Formula; Symmetry; Method; Result
ScAl2O6; Cm; ML-HSE06, on the structure from r2SCAN+U; ion-clamped dielectric constant from the HSE06 hybrid functional 3.16
KCdBO3; P-1; ML-r2SCANh; electronic contribution to the dielectric constant 2.75
Zn2VO3(PO4); Cm; ML-DFT-HSE06; electronic contribution to the dielectric constant 3.67
NaMgH3; Pm-3m; ML-DFT-r2SCAN; electronic contribution to the dielectric constant 3.37
La3AgO6; P-1; ML-DFT-HSE06; electronic contribution to the dielectric constant 4.65
BeTiO3; Cc; ML-DFT-r2SCAN; r2SCAN electronic dielectric constant 4.18
Mo2O3; Ia-3; ML-DFT-HSE06; electronic contribution to the dielectric constant 6.83
Ag3PO4; C2/c; ML-DFT-HSE06; electronic contribution to the dielectric constant 3.82